Machine-learning estimates, not calculations

{"formula": "hexagonal SrAs(10-10)/cubic CaS(100) interface", "xc": "surrogate r2SCAN+rVV10", "interfacial work of separation [J/m^2]": 0.75}
{"formula": "interface between Mg(0001) and fluorite-type BaF2(111)", "xc": "surrogate r2SCAN+rVV10", "remark": "this method failed a lab check: a work of adhesion's change between two substrates", "interfacial work of separation [J/m^2]": 0.38}
{"formula": "orthorhombic CuTe(001)/C15 HfMo2(100) interface", "xc": "surrogate r2SCAN+rVV10", "interfacial work of separation [J/m^2]": 2.52}
{"formula": "R-3m AgScO2(0001) on Pmna PdP2O6(210)", "xc": "surrogate r2SCAN+rVV10", "interfacial work of separation [J/m^2]": 0.91}
{"formula": "orthorhombic BiTi8O7(010)/orthorhombic VB(010) interface", "xc": "surrogate r2SCAN+rVV10", "interfacial work of separation [J/m^2]": 3.79}
{"formula": "orthorhombic TiGe2(111)/cubic TmAu(110) interface", "xc": "surrogate r2SCAN+rVV10", "interfacial work of separation [J/m^2]": 2.26}
{"formula": "Pbam Ru5Si3(010) on P21212 Pd7Se4(100)", "xc": "surrogate r2SCAN+rVV10", "interfacial work of separation [J/m^2]": 2.9}
{"formula": "fcc Au(100)/orthorhombic Pt3Ge2(100) interface", "xc": "surrogate r2SCAN+rVV10", "interfacial work of separation [J/m^2]": 2.64}
{"formula": "B27-TiB(101)/hexagonal WB2(0001) interface", "xc": "surrogate r2SCAN+rVV10", "interfacial work of separation [J/m^2]": 5.6}
{"formula": "hexagonal Ru7B3(0001)/hexagonal Co(0001) interface", "xc": "surrogate r2SCAN+rVV10", "interfacial work of separation [J/m^2]": 4.74}
{"formula": "interface between Ga(010) and FeB-type TiSi(110)", "xc": "surrogate r2SCAN+rVV10", "remark": "this method has passed no lab check, and failed one on pairs that react", "interfacial work of separation [J/m^2]": 2.08}
{"formula": "bcc Cr(100)/trigonal MgBr2(0001) interface", "xc": "surrogate r2SCAN+rVV10", "remark": "this method failed a lab check: work of separation", "interfacial work of separation [J/m^2]": 0.2}
{"formula": "cubic InSb(111)B/hexagonal BeO(0001)A interface", "xc": "surrogate r2SCAN+rVV10", "interfacial work of separation [J/m^2]": 0.79}
{"formula": "tetragonal NbAs(103)/hexagonal Sr(10-11) interface", "xc": "surrogate r2SCAN+rVV10", "interfacial work of separation [J/m^2]": 1.79}
{"formula": "bcc Mo(110)/delafossite PtCoO2(01-12) interface", "xc": "surrogate r2SCAN+rVV10", "interfacial work of separation [J/m^2]": 3.99}
{"formula": "Pm-3m HfIr3(110) on P63/mmc Co(0001)", "xc": "surrogate r2SCAN+rVV10", "interfacial work of separation [J/m^2]": 4.42}